Estimated by a model fitted to DFT

Within ML-estimated r²SCAN+rVV10, Pm-3m YPd3(100) on F-43m ZnTe(100) (remark: this method failed a lab check: work of separation) is found to have an interfacial work of separation of 1.57 J/m².
Within ML-estimated r²SCAN+rVV10, Hf(0001) on TiSi2(001) (C54 structure) (remark: this method has passed no lab check, and failed one on pairs that react) is found to have an interfacial work of separation of 3.93 J/m².
Within ML-estimated r²SCAN+rVV10, the monoclinic MoTe2 (001)/cubic MgSe2 (110) interface (remark: this method failed a lab check: work of separation) is found to have an interfacial work of separation of 0.38 J/m².
Within ML-estimated r²SCAN+rVV10, P63/mmc NiSb(10-11) on Im-3 IrAs3(100) (remark: this method failed a lab check: work of separation) is found to have an interfacial work of separation of 1.98 J/m².